Machine-learning estimates for known or invented materials (not simulated directly):

At the ML-r2SCAN+rVV10 with HSE06 band edges level, Ba(110) on Si3N4(0001) (β-silicon nitride structure) shows an n-type barrier height of 3.08 eV.
At the ML-HSE06 level, Ba4As2O [I4/mmm] shows an estimated band gap of 1.26 eV.
At the ML-r2SCAN with HSE06 band edges level, the Ge(110)/Pt3Te4 interface (remark: this method failed a lab check) shows an n-type barrier height of 0.70 eV.
At the ML-r2SCAN with HSE06 band edges level, Nb on the Ta site in fergusonite terbium tantalate (remark: further charges may be stable; 4f levels left out) shows a (+/0) CTL above the VBM of 1.05 eV.
According to ML-r2SCAN+rVV10, SrAl2S2Se2 [Cccm] has a compression modulus of 39.6 GPa.
At the ML-r2SCAN with HSE06 band edges level, the AlGaN2(10-10)/TiCu interface (remark: this method failed a lab check) shows an n-type barrier height of 1.31 eV.
At the ML-r2SCAN+rVV10 with HSE06 band edges level, a Ga antisite on the Al site in GaAl4As5 [Imm2] (at the chemical potential limit most favorable to the defect) (remark: further charges may be stable) shows a formation energy with the Fermi level at midgap of -0.01 eV.
According to ML-r²SCAN, crystalline Cr3Hf/amorphous HfO2, with 4.5 interfacial O atoms per nm² (remark: a learned potential made the glass; this method failed a lab check) has an effective gate work function φ_m,eff of 3.78 eV.
At the ML-r2SCAN+rVV10 with HSE06 band edges level, ZnS(110) [F-43m] deposited on CdSe(11-20) [P6_3mc] shows a band offset VBM(ZnS) − VBM(CdSe) of -0.42 eV.
At the ML-r2SCAN with HSE06 band edges level, CaAu5 on AlN(0001) (remark: this method failed a lab check) shows an n-type barrier height of 2.48 eV.
At the ML-r²SCAN level, La3Y3P2O6 [P2_1/c] shows an ε_s of 27.7.
According to ML-GGA-PBEsol, a neutral O vacancy in Cs3NaTc2O8 [C2/m] (O-rich) has an E_form of 3.36 eV.
According to ML-r²SCAN, Pr2TeSe2 [I-42d] has an ε_s of 22.4.
At the ML-r²SCAN level, glassy aluminum lanthanum tantalum silicon oxide (La/(Al+La+Ta+Si) = 0.27, Ta/(Al+La+Ta+Si) = 0.09, Si/(Al+La+Ta+Si) = 0.08) (remark: a learned potential made the glass) shows an estimated E_g (with band tails) of 4.22 eV.
According to ML-HSE06, glassy SiMgON (23.2 at.% Si, 17.5 at.% Mg, 49.8 at.% O and 9.5 at.% N) (remark: a learned potential made the glass) has an estimated E_g (with band tails) of 4.50 eV.
According to ML-HSE06 + SOC, the AlAs1−xSbx (x = 0.0625)–Ge heterointerface, coherently strained to (001)-oriented Si (remark: this method failed a lab check) has a band offset CBM(Ge) − CBM(AlAs0.9375Sb0.0625) of 0.32 eV.